Surrogate-model predictions

beta-Ga2O3 (C2/m), (La(Ga) + Fe(Ga)) complex / estimated HSE06 / pair binding energy ((Fe(Ga)–La(Ga)) (q = +1) formed from Fe(Ga) (q = +1) + La(Ga) (q = 0), > 0 is attractive) 0.31 eV
zinc blende InP, C–vacancy pair moving on the P sublattice, q = +2 / surrogate HSE06 / migration barrier 2.26 eV
fluorite CeO2, (Na(i) + N(O)) complex / ML-HSE06 / pair binding energy ((N(O)–Na(i)) (q = +3) formed from N(O) (q = +2) + Na(i) (q = +1), > 0 is attractive) -0.07 eV
orthorhombic YF3, interstitial Ta (Ta(i)) diffusion, q = +5 / ML-estimated r2SCAN / migration barrier 2.61 eV